Surrogate-model predictions

ML-estimated DFT-HSE06 predicts that a defect pair of a Te substitutional on N and a Sr substitutional on Si in sinoite (disilicon dinitride oxide) has a binding energy E_b (Sr_{Si}^{0} + Te_{N}^{+} ⇌ (Sr_{Si}-Te_{N})^{+}, positive if bound) of 2.59 eV.
ML-DFT-HSE06 predicts that a defect pair of a Ti vacancy and a Fe substitutional on Ti in rutile (titanium(IV) oxide) (remark: shallow levels aren't counted) has a (5-/4-) level relative to the valence band maximum of 1.27 eV.
ML-predicted DFT-HSE06 gives a defect pair of Be in an interstitial position and a Ga substitutional on O in tetragonal tin(II) oxide a binding energy E_b (E_F at the VBM, positive if bound) of -0.55 eV.
ML-estimated DFT-HSE06 gives a defect pair of a Sn substitutional on Zr and a Hf substitutional on Zr in monoclinic zirconium oxide a binding energy E_b (E_F at midgap, positive if bound) of 0 eV.
estimated DFT-HSE06 gives Ta on Zn's site next to Zn on Ga's site in InGaZnO4 [P2/m] (an ordered alloy) a binding energy E_b (Ta_{Zn}^{3+} + Zn_{Ga}^{-} ⇌ (Ta_{Zn}-Zn_{Ga})^{2+}, positive if bound) of 1.12 eV.
surrogate DFT-r2SCAN gives Cr diffusing interstitially in ZnO (zinc monoxide) (+2 charge state) a migration barrier of 0.96 eV.
estimated DFT-HSE06 gives C on O's site next to interstitial Fe in alpha-quartz SiO2 [P3221] a binding energy E_b (C_{O}^{2-} + Fe_{i}^{0} ⇌ (C_{O}-Fe_{i})^{2-}, positive if bound) of 0.96 eV.
ML-estimated DFT-HSE06 predicts that a defect pair of a Sc substitutional on Sn and a Ga substitutional on O in rutile tin(IV) oxide [P42/mnm, tetragonal] has a binding energy E_b (E_F at midgap, positive if bound) of 2.53 eV.
ML-predicted DFT-HSE06 gives vacancy-mediated As diffusion on the C sublattice in 4H-carborundum [P63mc, hexagonal] (+1 charge state) a migration barrier of 5.18 eV.
surrogate DFT-HSE06 predicts that As on N's site next to Ga on N's site in wurtzite GaN [P63mc] has a binding energy E_b (As_{N}^{0} + Ga_{N}^{2-} ⇌ (As_{N}-Ga_{N})^{2-}, positive if bound) of 0.26 eV.
estimated DFT-HSE06 predicts that a defect pair of a Zn substitutional on Ga and a Nb substitutional on Ga in monoclinic gallia has a binding energy E_b (Nb_{Ga}^{+} + Zn_{Ga}^{-} ⇌ (Nb_{Ga}-Zn_{Ga})^{0}, positive if bound) of 0.58 eV.
ML-predicted DFT-HSE06 gives a defect pair of a Mo substitutional on Sr and a Mg substitutional on Ti in tetragonal strontium titanium oxide [I4/mcm, tetragonal] (remark: shallow levels aren't counted) a (2+/3+) level's depth below the conduction band minimum of 3.26 eV.